Neural-network predictions for possibly hypothetical materials (not simulated directly).

[ML-r2SCAN+rVV10 with HSE06 band edges] ZnGeAs2(100) on a CuGaSe2(101) substrate: valence-band offset (ZnGeAs2 minus CuGaSe2) = 0.5 eV
[ML-r2SCAN+rVV10 with HSE06 band edges] c-BN(100) on a CuInS2(101) substrate: valence-band offset (BN minus CuInS2) = -1.3 eV